Neural-network predictions for materials that may not exist:

Calculations on a gold interstitial in monoclinic KAuO$_2$ (space group P2$_1$/c, no. 14) with ML-hybrid DFT (HSE06) (remark: further charges may be stable) yield a (+1/0) donor level above the valence band of 2.11 eV.
With ML-r2SCAN with HSE06 band edges, we obtain for HfGa3 on AlGaN2(000-1) (remark: this method failed a lab check) a Φ$_{Bn}$ of 1.67 eV.
Calculations on the (0001) surface of HfZr2Fe9 (space group R-3m) with ML-DFT (r2SCAN) yield a work function of 3.44 eV.
Calculations on tetragonal BaSr$_3$Al$_9$Au$_{14}$ (space group P4mm, no. 99) with ML-DFT (r2SCAN) yield a G of 28.0 GPa.